Calculated results with some random noise added

{"formula": "wurtzite GaN", "case": "Zn at a site normally held by Ga directly beside a vacant Ga site", "xc": "approximate HSE06", "remark": "Zn_Ga–v_Ga(+1) can rearrange into a lower defect; the host may rearrange around Zn_Ga–v_Ga(+1); Zn_Ga–v_Ga(0) can rearrange into a lower defect; the host may rearrange around Zn_Ga–v_Ga(0); Zn_Ga–v_Ga can rearrange into a lower defect", "depth of the +1/0 level below the CBM [eV]": 1.55}
{"formula": "4H-SiC", "case": "complex of one B atom in place of a host C atom and the Ge-on-Si substitution at nearest-neighbour separation", "xc": "approximate HSE06", "E_C − ε(0/-1) [eV]": 2.73}
{"formula": "anatase TiO2", "sg": "I41/amd", "case": "Al substituting for Ti", "xc": "approximate HSE06", "0/-1 transition level relative to the CBM (downward) [eV]": 2.47}
{"formula": "HfO2", "sg": "Pca21", "case": "Si on Hf's site next to Si on Hf's site", "xc": "approximate HSE06", "remark": "the host may rearrange around Si_Hf–Si_Hf(+2)", "transition level below conduction band (+2/+1) [eV]": 5.52}
{"formula": "rock-salt MgO", "case": "Sc_Mg-H_i pair", "xc": "approximate HSE06", "+2/0 level below the conduction band minimum [eV]": 2.63}
{"formula": "β-Ga2O3", "case": "Zr substituting for Ga with substitutional C on the O site as its nearest neighbour", "xc": "approximate HSE06", "remark": "C_O–Zr_Ga(+5) has rearranged away from the named sites; C_O–Zr_Ga(+5) may not be converged; C_O–Zr_Ga(+4) has rearranged away from the named sites; C_O–Zr_Ga(+4) may not be converged", "+5/+4 transition level relative to the CBM (downward) [eV]": 2.23}
{"formula": "Si2N2O", "sg": "Cmc21", "case": "1NN complex of a single N atom replacing O with the N-on-O substitution", "xc": "approximate HSE06", "ε(+1/0) measured down from the conduction band edge [eV]": 4.77}
{"formula": "alpha-SnO", "sg": "P4/nmm", "case": "first-neighbour pair formed by the F-on-O substitution and an extra H atom between lattice sites", "xc": "approximate HSE06", "transition level below conduction band (+2/0) [eV]": 0.22}
{"formula": "β-Si3N4", "case": "carbon atom occupying a nitrogen site next to the nitrogen vacancy", "xc": "approximate HSE06", "CBM-referenced depth of ε(0/-1) [eV]": 1.82}
{"formula": "monoclinic ZrO2", "sg": "P21/c", "case": "Sc replacing a Zr atom", "xc": "approximate HSE06", "charge transition level (0/-1) below the conduction band minimum [eV]": 4.54}
{"formula": "cubic Sc2O3", "sg": "Ia-3", "case": "vacant Sc site", "xc": "approximate HSE06", "0/-3 transition level relative to the CBM (downward) [eV]": 4.18}
{"formula": "hexagonal La2O3", "sg": "P-3m1", "case": "N replacing an O atom next to a vacancy on the La site", "xc": "approximate HSE06", "+2/+1 thermodynamic level below the CBM [eV]": 2.64}
{"formula": "h-BN", "sg": "P63/mmc", "case": "V_N-H_i complex", "xc": "approximate HSE06", "depth of the 0/-1 level below the CBM [eV]": 0.15}
{"formula": "α-quartz SiO2", "case": "vacant O site beside an O vacancy", "xc": "approximate HSE06", "charge transition level (0/-1) below the conduction band minimum [eV]": -0.01}